Surrogate-model predictions for real and hypothetical materials (not simulated directly)

[ML-r2SCAN meta-GGA] Be2Ge2N3P (C2, no. 5): largest harvesting figure = 0.42 GPa
[ML-r2SCAN meta-GGA] LaAu4Sb6 (I-42m): interband ε2 (1.5 eV) = 29.4
[ML-r2SCAN + spin-orbit coupling] TiCaK2O4 (P21/c, no. 14): valence spin splitting coefficient α = 0.0000 eV Å
[ML-r2SCAN meta-GGA] Ag4Cu2Al6Sr3 (P4mm, no. 99): interband ε2 (0.75 eV) = 42.8
[ML-r2SCAN meta-GGA] Ir4Sr2GeP3 (P-4m2, no. 115): resistivity times mean free path = 20.5 ×10⁻¹⁶ Ω m²
[ML-r2SCAN meta-GGA] Pt8Rh2V (C2/m, no. 12): resistivity times mean free path along best axis = 8.6 ×10⁻¹⁶ Ω m²
[ML-r2SCAN with HSE06 band edges] BaSr2GaO4F (I4/mcm), interstitial H, in the growth that favours it most (remark: further charges may be stable): formation energy with Fermi level at valence band top (charge -1) = 6.29 eV
[ML-r2SCAN meta-GGA] RuZn2Sc2Zr2 (P-1, no. 2): longitudinal sound speed = 5.06 km/s
[ML-r2SCAN meta-GGA] Ba2Y (P63/mmc, no. 194): permittivity at 633 nm (ε1) = -4.2
[ML-r2SCAN meta-GGA] Rh3Co2Y2C4 (Fmmm, no. 69): universal anisotropy index = 0.92
[ML-HSE06 + spin-orbit coupling] MgS0.375Te0.625/InP0.125Sb0.875 on Zn0.375Cd0.625Te(001): predicted second layer's gap = 0.134 eV
[ML-r2SCAN+rVV10] TaO2(100) [P42/mnm]/RbLuSe2(10-14) [R-3m] junction: interface dipole = 1.25 eV
[ML-r2SCAN meta-GGA] Ta6Ge (C2/c): magnetic moment = 0.000 μB/atom
[ML-r2SCAN meta-GGA] Mg2Sb2O7 (P-1): highest polar longitudinal frequency = 833 cm-1
[ML-HSE06, of the electrons alone, at long wavelengths] CrNd2O6 (C2/c, no. 15): refractive index = 2.06
[ML-r2SCAN meta-GGA] Y28Sc4ZnNi7SbAs7 (P4/mcc): width of hyperbolic range = 0.000 eV
[ML-r2SCAN meta-GGA] W2Ti7Zr7C16 (Pmma, no. 51): interband ε2 (0.5 eV) = 46
[ML-r2SCAN and r2SCAN+rVV10] YLiSe2 (R-3m, no. 166): reflectance below the gap = 0.176
[ML-r2SCAN meta-GGA] ZnTi6N3 (P21/m): mean sound speed = 4.68 km/s
[ML-r2SCAN+rVV10 with HSE06 band edges] MgF2(101) [P42/mnm] covered by RbHoO2(10-11) [R-3m] (remark: 4f levels left out): conduction offset (film less substrate) = -0.54 eV
[ML-r2SCAN meta-GGA] InGa2CrS6 (C2/c): isochoric specific heat at 298 K = 0.451 J/(g K)
[ML-r2SCAN meta-GGA] Ga5AgSe4S4 (P-42m, no. 111), calculated at 300 K: lattice thermal conductivity in 100 nm grains = 2.04 W/(m K)
[ML-r2SCAN meta-GGA] CuZn15 (P-6m2, no. 187): plasmonic quality −ε1/ε2 at 633 nm = 0.24
[ML-r2SCAN meta-GGA] Sm2Tl2SbO7 (R-3c, no. 167): electron mass (in the ab plane) = 1.39 m_e